Li impurity in Co at T = 700 K
functional: ML-r²SCAN
grain boundary segregation free energy: -0.23 eV

Fe5Sb4 (Imm2, orthorhombic), (001) facet
functional: ML-GGA-PBEsol
work function Φ: 4.59 eV

Pd3BaP2 (C2/m, monoclinic)
functional: ML-r²SCAN
electron-phonon resistivity at 300 K: 75 μΩ cm

Pd(111) on rock salt-structured LiF(001)
functional: ML-r2SCAN+rVV10 with HSE06 band edges
electron Schottky barrier: 6.60 eV

AlGaAs (Al content 31.25%)–Ge heterointerface on Al0.875Ga0.125P(110)
functional: ML-HSE06 + SOC
remark: this method failed a lab check
VBM of Al0.3125Ga0.6875As relative to Ge: -0.83 eV

Ti2CuSb3 (P-4m2), (001) surface
functional: ML-GGA-PBEsol
specific surface energy: 0.82 J m-2

Ga11InAg (C2/m, monoclinic)
functional: ML-r²SCAN
B0: 57 GPa

HgZnSi2As4 (I-4, tetragonal)
functional: ML-r²SCAN
effective mass of a hole (m*h): 0.34 m₀

amorphous 66.7Bi2O3-33.3SiO2 (mol%)
functional: ML-r²SCAN
remark: a learned potential made the glass
low-frequency dielectric constant: 22.6

Al0.5In0.5As0.3125P0.6875–Al0.25Ga0.75As0.1875P0.8125 heterointerface on GaAs(110)
functional: ML-HSE06 + SOC
remark: this method failed a lab check
VBM of Al0.5In0.5As0.3125P0.6875 relative to Al0.25Ga0.75As0.1875P0.8125: -0.07 eV

C2/m NbAs2(20-1)/Fm-3m HoAs(100) junction, fit 2
functional: ML-r2SCAN+rVV10
remark: this method failed a lab check
work of separation: 1.13 J m-2

Sn2WF (C2/c, monoclinic)
functional: ML-HSE
estimated band gap: 0.00 eV

MgCs4I6 (R-3c, rhombohedral), (11-23) facet
functional: ML-r²SCAN
specific surface energy: 0.12 J m-2

Fm-3m Ca(111) on I4/mcm W5Si3(110)
functional: ML-r2SCAN+rVV10
remark: this method failed a lab check
work of separation: 2.41 J m-2

PbHfO3–Sr0.5Ca0.5ZrO3 heterointerface on SrTiO3(001)
functional: an ML model of a dielectric-dependent hybrid + SOC
remark: this method failed a lab check
VBM of PbHfO3 relative to Sr0.5Ca0.5ZrO3: 1.25 eV

CuRbS (Cmcm, orthorhombic)
functional: ML-HSE
estimated band gap: 2.71 eV